Estimates for ideal, clean interfaces

Crystal & Functional & Ideal work of separation [J/m²] \\
\hline
trigonal Pr$_{2}$O$_{3}$(01$\bar{1}$1) on fluorite ThO$_{2}$(110) & ML-estimated r2SCAN+rVV10 & 1.3 \\
MAX-phase V$_{2}$GaC(0001) on hexagonal Be(0001) & ML-estimated r2SCAN+rVV10 & 4.5 \\